Machine-learning estimates for materials that may not exist (not simulated directly)

Within ML-r²SCAN, langasite-type Ga5HfLa3O14 is found to have an effective mass of electrons of 0.45 mₑ.

Within ML-r²SCAN, TaSn2 on aluminum nitride (000-1) is found to have a γ_int of 2.06 J m-2.

crystalline Ni3Ru on an a-ZrO2 substrate, with 7 O/nm² at the interface was studied in ML-r²SCAN (remark: a learned potential made the glass), where its unrelaxed W_sep equals 2.12 J m-2.

Within ML-HSE06, rhombohedral Al2S2Te (space group R-3m) is found to have a predicted energy band gap of 0.88 eV.